These calculated values have been blurred a little, so none is exact

## fcc iridium (Fm-3m, No. 225), V_Ir-mediated Mn_Ir diffusion
approximate r²SCAN results
energy barrier for three-dimensional migration: 2.55 eV

## fcc aluminum (Fm-3m, No. 225), V_Al-mediated Mn_Al diffusion
approximate r²SCAN results
energy barrier for three-dimensional migration: 0.5 eV

## orthorhombic nickel monosilicide (Pnma, No. 62), V_Ni-mediated Ru_Ni diffusion
approximate r²SCAN results
ΔEm ([1 0 0] direction): 3.09 eV

## β-silicon nitride (P63/m, No. 176), Mg_i diffusion, charge state +2
approximate HSE06 results
ΔEm ([0 0 1] direction): 0.07 eV

## fluorite-type calcium fluoride (Fm-3m, No. 225), B_i diffusion, charge state +3
approximate r²SCAN results
remark: 1 of the search's elastic bands or relaxations gave no result, which could hide a lower path
energy barrier for three-dimensional migration: 1.19 eV

## zircon-type hafnium silicate (I41/amd, No. 141), Ag_i diffusion, charge state 0, unpaired electrons: 1
approximate r²SCAN results
ΔEm ([0 0 1] direction): 0.55 eV

## wurtzite beryllium oxide (P63mc, No. 186), V_Be-mediated Sc_Be diffusion, charge state -1
approximate HSE06 results
energy barrier for migration within the (0 0 1) plane: 2.56 eV

## zinc-blende ZnS (F-43m, No. 216), Ta_i diffusion, charge state +2, unpaired electrons: 3
approximate HSE06 results
remark: If the spin changes on the way, to 1 unpaired electrons, the barrier in r2SCAN could be as low as 1.21 eV; If the spin changes on the way, to 1 unpaired electrons, the barrier in HSE06 could be as low as 1.48 eV
energy barrier for three-dimensional migration: 1.8 eV

## orthorhombic disilicon dinitride oxide (Cmc21, No. 36), Ta_i diffusion, charge state +2, unpaired electrons: 3
approximate r²SCAN results
ΔEm ([0 0 1] direction): 1.68 eV

## AlAs (F-43m), Ga migration by the interstitial mechanism, zinc-blende, charge +1
approximate r²SCAN results
energy barrier for three-dimensional migration: 1.39 eV

## GaP (F-43m), S migration by the vacancy mechanism, zinc-blende, on P's site, paired with a vacancy of P, charge -2
approximate r²SCAN results
energy barrier for three-dimensional migration: 3.17 eV

## zinc-blende gallium arsenide (F-43m, No. 216), Ru_i diffusion, charge state 0, unpaired electrons: 2
approximate r²SCAN results
remark: The search reached its limit of time before it had tried every likely hop, so a lower path is likelier than usual
energy barrier for three-dimensional migration: 0.77 eV

## ZnSe (F-43m), In migration by the interstitial mechanism, zinc-blende, charge +1
approximate HSE06 results
energy barrier for three-dimensional migration: 0.05 eV

## Si (Fd-3m), Mo migration by the interstitial mechanism, diamond-cubic, charge 0
approximate r²SCAN results
remark: At the highest saddle the closed shell isn't the lowest electronic state; If the spin changes on the way, to 2 unpaired electrons, the barrier in r2SCAN could be as low as 2.26 eV; If the spin changes on the way, to 2 unpaired electrons, the barrier in HSE06 could be as low as 2.20 eV; If the spin changes on the way, to 4 unpaired electrons, the barrier in r2SCAN in the smaller cell could be as low as 2.32 eV
energy barrier for three-dimensional migration: 2.88 eV

## orthorhombic yttrium fluoride (Pnma, No. 62), Cr_i diffusion, charge state 0, unpaired electrons: 4
approximate r²SCAN results
ΔEm ([0 1 0] direction): 0.55 eV

## bixbyite yttrium oxide (Ia-3, No. 206), Ga_i diffusion, charge state +3
approximate HSE06 results
energy barrier for three-dimensional migration: 0.81 eV